These calculated values have been blurred a little, so none is exact

compound & system & method & remark & pairing energy (positive means attraction) for neutral pair from neutral constituents [eV] \\
\hline
baddeleyite-type hafnia & (Ba$_{Hf}$ + F$_{i}$) complex & approximate HSE06 hybrid DFT & Ba_Hf–F_i can rearrange into a lower defect; the host may rearrange around Ba_Hf(0); the host may rearrange around F_i(0); F_i can rearrange into a lower defect & 1.14 \\